Estimated by a model fitted to DFT

{"compound": "Pm-3m ErMg(110) on P6322 Ni3N(11-21)", "method": "estimated r2SCAN+rVV10", "separation work [J/m²]": 3.83}
{"compound": "rhombohedral HgIn (10-14)/rhombohedral Ba3Nb2O8 (01-15) stack", "method": "estimated r2SCAN+rVV10", "remark": "this method failed a lab check: work of separation", "separation work [J/m²]": 0.59}